Output of a DFT surrogate for possibly hypothetical materials.

ML-r2SCAN+rVV10 with HSE06 band edges run on Mo(110) on LiNbO3(11−20) (lithium niobate structure) finished: n-SBH = 0.9 eV